C14H30N2O14 [P-1]
functional: ML-r2SCAN+rVV10
splitting of the top two valence bands: 0.020 eV

Hg<sub>2</sub>In<sub>2</sub>Nd<sub>6</sub>As<sub>2</sub>Se<sub>11</sub> [Cm]
functional: ML-r2SCAN+rVV10
splitting of the top two valence bands: 0.054 eV